Surrogate-model predictions

Task: estimate the estimated r2SCAN+rVV10 result for tetragonal MoSi2 (001)/hexagonal Ru7B3 (10-10).
Answer: work of separation 4.6 J/m^2

Q: What does estimated r2SCAN+rVV10 give for hexagonal Ru (10-10)/monoclinic ScTaO4 (110) (remark: this method failed a lab check: work of separation)?
A: The work of separation is 1.6 J/m^2.